Q: What does ML-r2SCAN meta-GGA give for amorphous Si76La20Y4 oxide (remark: a learned potential made the glass)?
A: The E$_{form}$ is -3.11 eV atom⁻¹.

Q: What does ML-r²SCAN+rVV10 give for C$_{8}$H$_{14}$F$_{3}$AsO (P$\bar{1}$, No. 2)?
A: The m$_{h}$ is 9.9 m_e.

Q: What does ML-DFT (PBEsol) give for the (0001) surface of Ti4ZnC3 (P63/mmc)?
A: The vacuum work function is 4.49 eV.

Task: estimate the ML-r²SCAN+D3 result for a-Ge–Se (22 at.% Ge and 78 at.% Se) (remark: a learned potential made the glass).
Answer: E$_{form}$ -0.10 eV atom⁻¹

Task: estimate the ML-r²SCAN with HSE06 band edges result for nickel on the copper site in BaCu$_{2}$GeS$_{4}$ (P3$_{1}$21, No. 152) (in the growth limit that most favours this defect) (remark: further charges may be stable).
Answer: E$_{form}$ (E$_{F}$ at midgap) 0.58 eV

Task: estimate the ML-r2SCAN meta-GGA result for triiron aluminide on an a-HfO$_{2}$ substrate, interfacial oxygen 7 nm⁻² (remark: a learned potential made the glass).
Answer: unrelaxed work of adhesion 3.21 J/m²

Task: estimate the ML-r²SCAN+rVV10 with HSE06 band edges result for a film of α-Al (111) on PbFCl-type lanthanum fluorosulfide (001) (remark: this method failed a lab check).
Answer: electron Schottky barrier -0.18 eV

Task: estimate the ML model of a dielectric-dependent hybrid+SOC result for YInO3/LaScO3 on SrTiO3(001) (remark: this method failed a lab check).
Answer: valence band offset ΔE$_{v}$ (positive if lower in LaScO$_{3}$) 0.17 eV

Q: What does ML-HSE06 hybrid DFT give for fluorine on the oxygen site in AlSiO$_{3}$ (P$\bar{3}$1m, No. 162) (remark: further charges may be stable)?
A: The (+1/0) charge transition level above the VBM is 4.42 eV.

Task: estimate the ML-r²SCAN+rVV10 with HSE06 band edges result for P63mc Ru7B3(0001) on P-3m1 CaMg2As2(0001), fit 3 (remark: this method failed a lab check).
Answer: electron Schottky barrier 0.77 eV

Task: estimate the ML model of a dielectric-dependent hybrid+SOC result for the lead metagermanate/La$_{0.5}$Y$_{0.5}$Ga$_{0.5}$Sc$_{0.5}$O$_{3}$ heterojunction (substrate: SrTiO$_{3}$(001)) (remark: this method failed a lab check).
Answer: valence band offset ΔE$_{v}$ (positive if lower in La$_{0.5}$Y$_{0.5}$Ga$_{0.5}$Sc$_{0.5}$O$_{3}$) 0.87 eV

Task: estimate the ML-r2SCAN meta-GGA result for a single Bi ↔ B site swap in Bi$_{3}$BS$_{6}$ (Cmc2$_{1}$, No. 36) (charge: 0).
Answer: formation energy of a pair of neighbouring anti-site defects 1.80 eV

Q: What does ML-r²SCAN+rVV10 with HSE06 band edges give for an orthorhombic AlGaN$_{2}$ (100) [wurtzite (11-20)]/rhombohedral MgPSe$_{3}$ (0001) junction?
A: The valence band offset ΔE$_{v}$ (positive if lower in MgPSe$_{3}$) is 0.25 eV.

Task: estimate the ML-r²SCAN with HSE06 band edges result for a plutonium-on-iodine antisite in PuOI (P4/nmm, No. 129) (in the growth limit that most favours this defect) (remark: further charges may be stable).
Answer: E$_{form}$ (E$_{F}$ at midgap) 2.53 eV

Task: estimate the ML-r²SCAN+rVV10 result for AgHg$_{2}$AlSe$_{2}$S$_{2}$ (Cm, No. 8).
Answer: average LTC at 300 K excluding isotope scattering, from r2SCAN Boltzmann transport calculations 0.35 W/mK

Q: What does ML-r2SCAN meta-GGA give for Hf3GeN (Cmcm)?
A: The ρ(300 K) is 34.3 micro-ohm cm.

Task: estimate the ML-r²SCAN+rVV10 result for amorphous Ge17As4Se46Te33 (remark: a learned potential made the glass).
Answer: E$_{form}$ -0.05 eV atom⁻¹

Task: estimate the ML-r2SCAN meta-GGA result for Mo$_{3}$W on an a-HfO$_{2}$ substrate (remark: a learned potential made the glass; this method failed a lab check).
Answer: effective work function (EWF) 3.83 eV

Q: What does ML-r²SCAN+rVV10 with HSE06 band edges give for a cubic barium selenide (100)/tetragonal zinc thiogallate (100) junction?
A: The valence band offset ΔE$_{v}$ (positive if lower in ZnGa$_{2}$S$_{4}$) is 2.71 eV.

Task: estimate the ML-r2SCAN meta-GGA result for the amorphous SiO$_{2}$/HfO$_{2}$ interface modified by an oxide layer of 75 at.% Be and 25 at.% Y on a cation basis (remark: a learned potential made the glass; this method failed a lab check; the HfO2 is largely crystalline).
Answer: V$_{th}$ shift -0.070 V

Task: estimate the ML-r²SCAN with HSE06 band edges result for a zinc-on-indium antisite in Ag$_{2}$ZnIn$_{2}$S$_{5}$ (Cm, No. 8) (in the growth limit that most favours this defect) (remark: further charges may be stable).
Answer: E$_{form}$ (E$_{F}$ at midgap) 0.05 eV

Task: estimate the ML-r²SCAN+rVV10 result for ordered K$_{1.5}$Na$_{1.5}$GdCl$_{6}$ (P3, No. 143).
Answer: ΔH$_{f}$ -2.42 eV atom⁻¹

Q: What does ML-r²SCAN+rVV10 give for PrHoTeS(10$\bar{1}$1) (P6$_{3}$/mmc, No. 194)?
A: The vacuum work function is 3.19 eV.

Q: What does ML-r2SCAN meta-GGA give for La$_{5}$Au$_{2}$(110) (C2/c, No. 15)?
A: The vacuum work function is 2.77 eV.